Surrogate-model predictions for real and hypothetical materials (not simulated directly)

Crystal & Theory & Remark & Mass density [g cm⁻³] \\
\hline
amorphous Ge-Te-Se (38 at.% Te and 6 at.% Se, balance Ge) & ML-r2SCAN+rVV10 & a learned potential made the glass & 5.41 \\
amorphous La-doped Al$_{2}$O$_{3}$ (8 cation % La) & ML-r2SCAN+rVV10 & a learned potential made the glass & 3.52 \\
amorphous aluminum calcium strontium oxide (Al$_{0.72}$Ca$_{0.17}$Sr$_{0.11}$O$_{1.36}$) & ML-r2SCAN+rVV10 & a learned potential made the glass & 3.17 \\
amorphous Ni-P (35 at.% P, balance Ni) & ML-DFT (r2SCAN) & a learned potential made the glass & 7.04 \\
amorphous Fe-P-Co (35 at.% P and 26 at.% Co, balance Fe) & ML-DFT (r2SCAN) & a learned potential made the glass & 6.92 \\
amorphous zinc tin gallium oxide (Zn$_{0.64}$Sn$_{0.33}$Ga$_{0.03}$O$_{1.345}$) & ML-r2SCAN+rVV10 & a learned potential made the glass & 6.07 \\
amorphous ITZO (In:Zn:Sn = 47:28:25) & ML-r2SCAN+rVV10 & a learned potential made the glass & 6.56 \\
amorphous titanium silicon aluminum boron oxide (Ti$_{0.35}$Si$_{0.29}$Al$_{0.23}$B$_{0.13}$O$_{1.82}$) & ML-r2SCAN+rVV10 & a learned potential made the glass & 2.86 \\